This document contains no calculations or measurements, only machine-learned estimates of what each named method would give. Some random noise has been added.

Question: For Ge on a host lattice site in the interfacial region of amorphous HfTiO4/Si(001) (remark: an idealized interface; a learned potential made the glass), what is the interfacial segregation energy (energy at the preferred interface site, taking the semiconductor interior as zero) in surrogate r2SCAN? Answer: -0.1 eV.
For a system consisting of Na substituting for Si and the F_i defect in adjacent positions in the SiGe (F-43m) lattice, the surrogate HSE06 defect binding energy (pair and separate parts all uncharged, positive means bound) is 1.6 eV.
Checked the surrogate HSE06 pairwise binding energy for a complex of the P_N substitutional defect and an interstitial Na atom at nearest-neighbour separation in wurtzite AlN (remark: all defects neutral) and got 1.0 eV.
Our surrogate HSE06 estimate of the neutral-state binding energy for an empty O lattice site and the Na_Ti substitutional defect on neighbouring sites in anatase TiO2 is 5.1 eV.
When Li at an interstitial site as a nearest neighbour of a substitutional Cl atom in germanium is treated with surrogate HSE06, the neutral-pair binding energy is about 1.1 eV.
The surrogate r2SCAN number for the interfacial work of separation (both surfaces relaxed, impurity retained by the one that binds it more strongly) of an interface holding O at 14.0 atoms per nm² between W(110) and N-ended tungsten carbide-type TaN(10-12) (remark: not checked against measurements) is about 1.0 J/m².
This section concerns In(101)/Hf-ended aluminium diboride-type HfB2(0001) with 9.2 atoms/nm² of N between film and substrate (remark: not checked against measurements), whose relaxed work of separation in surrogate r2SCAN is 0.9 J/m2.
What does surrogate HSE06 give for the defect binding energy (pair and separate parts all uncharged, positive means bound) of a single Mn atom replacing Ge in the first coordination shell of interstitial Mn in SiGe, ordered as zinc blende (the real alloy is random)? about 2.1 eV.
At the surrogate r2SCAN level, the work of separation after relaxation for Mo(110) in contact with Ru-ended RuSi(111) (caesium chloride structure) across an interface containing O impurities at 6.8e14 cm⁻² (remark: not checked against measurements) is about 2.0 J/m².
For interstitial O at the interface of Nb3Rh on Si(110) (remark: an idealized interface), we find the surrogate r2SCAN dopant segregation energy (best interface site relative to the semiconductor interior, negative if the interface is preferred) to be -1.1 eV.
In surrogate r2SCAN, the relaxed work of separation (cost per unit area of detaching the film, with the impurity on the more favourable face) associated with Cu(111)/LaScO3(100) (orthorhombic perovskite structure) with C at 10.9 atoms per nm² between film and substrate (remark: not checked against measurements) is 0.66 J/m².
Property: dopant segregation energy (positive if the dopant prefers the semiconductor interior to every interface site); system: Be on the Si sublattice at the interface between amorphous Tb2O3 and Si(001) (remark: an idealized interface; a learned potential made the glass); surrogate r2SCAN value: about -1.95 eV.
The value we adopt for the surrogate r2SCAN segregation energy (energy change on moving the dopant from inside the semiconductor to its most stable interface site) of an extra Pd atom between lattice sites at an interface site in the Pt2Ge (Fe2P type)/Si(111) stack (remark: an idealized interface) is -1.1 eV.
Question: For the 1NN complex of a single N atom replacing As with a single B atom replacing Ga in GaAs (F-43m), what is the binding energy (drop in energy from two distant neutral defects to one neutral pair) in surrogate HSE06? Answer: -0.4 eV.
System: an interstitial W atom at the buried interface of K-covered Si(111) (remark: an idealized interface); functional: surrogate r2SCAN; interface segregation energy (referenced to the dopant inside the semiconductor, negative if the best interface site attracts it): -0.81 eV.
The surrogate r2SCAN prediction for the interfacial segregation energy of Al at an interstitial site sitting between the FeCo2Si (Heusler type) film and the Si(110) surface (remark: an idealized interface) is -4.0 eV.
The surrogate r2SCAN data give the segregation energy (best interface site versus semiconductor bulk, negative values favour pile-up) for Al occupying one Ge site sitting between the Li film and the Ge(111) surface (remark: an idealized interface) as -0.7 eV.
